Predictions of a model fitted to DFT for real and hypothetical materials (not calculations)

crystal & symmetry & method & low-frequency dielectric constant \\
\hline
BaFSe & C2/m & ML-r2SCAN and r2SCAN+rVV10 & 10 \\
CrF$_{5}$Sn & Immm & ML-PBEsol+U & 19 \\
AcCoH$_{6}$ & R$\bar{3}$m & ML-r2SCAN & 15 \\
Be$_{3}$Ge$_{3}$Na$_{7}$NbO$_{15}$ & P2$_{1}$/c & ML-r2SCAN+U, with HSE06's ε∞ & 9 \\
Ba$_{3}$Fe$_{6}$Ge$_{2}$O$_{16}$ & P$\bar{1}$ & ML-r2SCAN & 13 \\
CrF$_{9}$Ti$_{2}$ & C2 & ML-r2SCAN+U and HSE06 & 6.0 \\
Ag$_{2}$SeTe$_{3}$Y$_{2}$ & Cm & ML-r2SCAN and r2SCAN+rVV10 & 18 \\
HfNa$_{3}$O$_{6}$Ru & R$\bar{3}$c & ML-r2SCANh & 17 \\
Sr3LaInO6 & R-3c & ML-r2SCAN & 18 \\
CuNiH$_3$BrO$_3$ & P2$_1$/c & ML-r2SCAN+rVV10 and HSE06 & 6.5 \\
C$_{18}$H$_{22}$N$_{2}$O$_{6}$ & C2 & ML-r2SCAN & 3.8 \\
La3AlO6 & R-3 & ML-r2SCAN & 19 \\
AsBa$_{4}$OSb & I4mm & ML-r2SCAN and r2SCAN+rVV10 & 27 \\
HgZn2Se3 & I4mm & ML-r2SCAN and r2SCAN+rVV10 & 13 \\
Ba$_{3}$C$_{3}$IrN$_{3}$ & P6$_{3}$/m & ML-r2SCAN & 13 \\
Ca2AlVO6 & C2/m & ML-r2SCAN & 49 \\
AgSc$_{3}$Se$_{7}$Si & P6$_{3}$ & ML-r2SCAN & 18 \\
Ba4Ti3O10 & Fmm2 & ML-r2SCAN & 41 \\
BiO2 & Pbcn & ML-r2SCAN and r2SCAN+rVV10 & 22 \\
C$_{6}$H$_{14}$O$_{9}$ & C2/c & ML-HSE06 & 4.3 \\
BiF$_{5}$Mn & C2/c & ML-r2SCAN+U & 16 \\
CH$_{3}$NH$_{3}$TaO$_{2}$·H$_{2}$O & P2$_{1}$ & ML-r2SCAN and r2SCAN+rVV10 & 7 \\
MgP$_{2}$Se$_{4}$ & Fd$\bar{3}$m & ML-r2SCAN & 27 \\
Zn$_{6}$Sn$_{3}$H$_{18}$C$_{12}$O$_{17}$ & P$\bar{1}$ & ML-r2SCAN0 & 4.8 \\
Li3Co3Ce6O16 & P21 & ML-r2SCAN+U, with HSE06's ε∞ & 26 \\
Ba$_{3}$Ca$_{2}$O$_{5}$ & C2/m & ML-HSE06 & 31 \\
AuCsPS$_{2}$Se & C2/m & ML-r2SCAN and r2SCAN+rVV10 & 8 \\
CaO$_{4}$Sr$_{3}$ & Pm$\bar{3}$m & ML-r2SCAN & 31 \\
LiSe & I4/mcm & ML-r2SCAN and r2SCAN+rVV10 & 13 \\
lithium periodate & Imm2 & ML-r2SCAN+U and HSE06 & 6.4 \\
Al$_{9}$Bi$_{4}$FrO$_{20}$ & P2$_{1}$/m & ML-r2SCAN & 12 \\
GeLi$_{8}$S$_{12}$Si$_{3}$ & P2$_{1}$ & ML-r2SCAN & 7 \\